Estimated by a model fitted to DFT

* monoclinic Al2O3(100) with a SiSe2(010) overlayer: ML-r2SCAN+rVV10 work per unit area to separate the interface into two free surfaces 0.3 J/m^2
* I4/mmm TaNi2(110) on I4/mmm Pt2Si(100): ML-r2SCAN+rVV10 work per unit area to separate the interface into two free surfaces 3.9 J/m^2
* Sr2SnS4(010) with a HfSi(001) overlayer: ML-r2SCAN+rVV10 (remark: this method failed a lab check: work of separation) work per unit area to separate the interface into two free surfaces 1 J/m^2
* Cmcm SnSe(010) on P63/mmc CaIn2P2(10-10): ML-r2SCAN+rVV10 work per unit area to separate the interface into two free surfaces 0.5 J/m^2
* KCl(100) with a NaScO2(0001) overlayer: ML-r2SCAN+rVV10 work per unit area to separate the interface into two free surfaces 0.5 J/m^2
* ZnSiN2(100) with a Cu3AsS4(010) overlayer: ML-r2SCAN+rVV10 work per unit area to separate the interface into two free surfaces 1.2 J/m^2
* Ti3O(0001) with a Ni3B(010) overlayer: ML-r2SCAN+rVV10 work per unit area to separate the interface into two free surfaces 5.8 J/m^2
* Cs2S3(110) with a Pt2Ge3(001) overlayer: ML-r2SCAN+rVV10 (remark: this method failed a lab check: work of separation) work per unit area to separate the interface into two free surfaces 0.6 J/m^2
* Pmn21 Ag3PS4(100) on P63/mmc GaS(0001): ML-r2SCAN+rVV10 work per unit area to separate the interface into two free surfaces 0.3 J/m^2
* R-3m RbLuSe2(0001) on F-43m InAs(111)A: ML-r2SCAN+rVV10 work per unit area to separate the interface into two free surfaces 0.3 J/m^2
* Mo(100) with a TiSe(10-10) overlayer: ML-r2SCAN+rVV10 work per unit area to separate the interface into two free surfaces 3 J/m^2
* Hf5Te4(100) with a VH2(110) overlayer: ML-r2SCAN+rVV10 work per unit area to separate the interface into two free surfaces 1 J/m^2
* InP(110) with an Ag2F(10-10) overlayer: ML-r2SCAN+rVV10 (remark: this method failed a lab check: work of separation) work per unit area to separate the interface into two free surfaces 1.2 J/m^2
* Pnma Cr3C2(101) on P63/mmc Ti2GaC(0001): ML-r2SCAN+rVV10 work per unit area to separate the interface into two free surfaces 5.4 J/m^2
* TiN(100) with a ZrC(100) overlayer: ML-r2SCAN+rVV10 work per unit area to separate the interface into two free surfaces 1.4 J/m^2
* Rh(111)/Ti-terminated 211 MAX-structured Ti2AlC(0001): ML-r2SCAN+rVV10 (remark: this method has passed no lab check, and failed one on pairs that react) reversible work per unit area to separate the interface into two free surfaces 6.1 J/m^2